Estimates for ideal, clean interfaces

estimated r²SCAN+rVV10 run on 1T'-MoTe2 (001)/hexagonal MnTe (10-10) stack (remark: this method failed a lab check: work of separation) finished: W_sep = 0.26 J m-2
estimated r²SCAN+rVV10 run on Im-3m Ta(100) on I4/mcm TiSb2(101) finished: W_sep = 3.28 J m-2
estimated r²SCAN+rVV10 run on orthorhombic HfSi2 (010)/tetragonal ZrO2 (101) stack (remark: this method failed a lab check: work of separation) finished: W_sep = 1.56 J m-2
estimated r²SCAN+rVV10 run on zircon-type TbVO4 (100)/rhombohedral BaSnF6 (11-20) stack finished: W_sep = 0.62 J m-2